Estimated by a model fitted to DFT

Al2O3 (R-3c), Na migration by the vacancy mechanism, corundum, on Al's site, paired with a vacancy of Al, charge -5; ML-predicted r2SCAN; migration barrier: 2.44 eV
diamond-cubic Ge (Fd-3m), Te on Ge's site next to a vacancy of Ge; ML-estimated HSE06; binding energy E_b for neutral pair from neutral constituents (energy released on pairing): 3.06 eV